Surrogate-model predictions

orthorhombic Zr$_{3}$AlN(001)/hexagonal La(0001); surrogate r2SCAN+rVV10; work of separation: 2.28 J/m²
Tl(0001) on a BaO-terminated BaZrO$_{3}$(001) substrate; surrogate r2SCAN+rVV10 (remark: this method failed a lab check: a work of adhesion's change between two substrates); work of separation: 0.56 J/m²
Im-3m Li(111) on R-3m B(10-11); surrogate r2SCAN+rVV10 (remark: this method failed a lab check: work of separation); work of separation: 3.51 J/m²
Cu3TaSe4 (110)/Rb2PtCl6 (110); surrogate r2SCAN+rVV10; work of separation: 0.35 J/m²
hexagonal Ti$_{5}$Si$_{3}$(0001)/A15 Nb$_{3}$Te(111); surrogate r2SCAN+rVV10; work of separation: 4.25 J/m²
Sc(0001) on a Ti-terminated Ti$_{2}$SC(0001) substrate; surrogate r2SCAN+rVV10 (remark: this method has passed no lab check, and failed one on pairs that react); work of separation: 3.37 J/m²
P4/mbm Mo3B2(100) on Pm-3m NdZn(111); surrogate r2SCAN+rVV10; work of separation: 3.56 J/m²
L12 NbRh$_{3}$(110)/orthorhombic AlInN$_{2}$(100) [wurtzite (11-20)]; surrogate r2SCAN+rVV10 (remark: this method failed a lab check: work of separation); work of separation: 3.22 J/m²
orthorhombic Ru$_{2}$Si(001)/orthorhombic AlInN$_{2}$(010) [wurtzite (10-10)]; surrogate r2SCAN+rVV10 (remark: this method failed a lab check: work of separation); work of separation: 2.52 J/m²
P21/c Ag2SiS3(10-1) on Cccm SrGa2Te4(010); surrogate r2SCAN+rVV10; work of separation: 0.59 J/m²
C2/c BiO2(100) on F-43m SiGe(110); surrogate r2SCAN+rVV10; work of separation: 1.86 J/m²
monoclinic TaTe$_{2}$(20$\bar{1}$)/tetragonal Nb$_{5}$Si$_{3}$(110); surrogate r2SCAN+rVV10; work of separation: 1.89 J/m²